Surrogate-model predictions

Rb2CaH4(001) covered by copper(II) sulfide (0001) by estimated r²SCAN+rVV10 (remark: this method failed a lab check: work of separation) → work of separation 0.8 J/m²
yttrium scandate (001) covered by rubidium selenide (110) by estimated r²SCAN+rVV10 → work of separation 0.9 J/m²
tantalum nitride (10-10) [P-62m] covered by thorium monotelluride (110) by estimated r²SCAN+rVV10 → work of separation 3.7 J/m²
barium orthoplumbate (001) covered by lithium peroxide (10-12) by estimated r²SCAN+rVV10 → work of separation 1.1 J/m²
P63/mmc Ru(0001) on Fm-3m Rh(110) by estimated r²SCAN+rVV10 → work of separation 4.7 J/m²
Pm-3n Mo3Ge(100) on C2/c BiVO4(11-1) by estimated r²SCAN+rVV10 (remark: this method failed a lab check: work of separation) → work of separation 2.1 J/m²
tantalum ditelluride (20-1) covered by 1T'-MoTe2(001) by estimated r²SCAN+rVV10 → work of separation 0.4 J/m²
AgMg(110)–rhombohedral oxyfluoride-type yttrium oxyfluoride (0001) interface by estimated r²SCAN+rVV10 (remark: this method failed a lab check: a work of adhesion's change between two substrates) → work of separation 0.6 J/m²
P63/mmc C(0001) on Pmc21 InGaN2(010) [wurtzite (10-10)] by estimated r²SCAN+rVV10 (remark: this method failed a lab check: work of separation) → work of separation 0.5 J/m²
barium orthotitanate (10-1) covered by zirconium dodecaboride (110) by estimated r²SCAN+rVV10 (remark: this method failed a lab check: work of separation) → work of separation 2 J/m²
Fm-3m Au(100) on P6222 NbGe2(10-11) by estimated r²SCAN+rVV10 → work of separation 2.5 J/m²
titanium aluminide (101) covered by beryllium(0001) by estimated r²SCAN+rVV10 → work of separation 3.3 J/m²
FeAl6(001) covered by nickel(110) by estimated r²SCAN+rVV10 → work of separation 4.5 J/m²
titanium aluminide (101)–lithium niobate-type lithium tantalate (10−10) interface by estimated r²SCAN+rVV10 (remark: this method failed a lab check: a work of adhesion's change between two substrates) → work of separation 2 J/m²
Pd3B(010) covered by iron platinum (101) by estimated r²SCAN+rVV10 → work of separation 2.8 J/m²
silicon(110) covered by SmRh(110) by estimated r²SCAN+rVV10 (remark: this method failed a lab check: work of separation) → work of separation 2.8 J/m²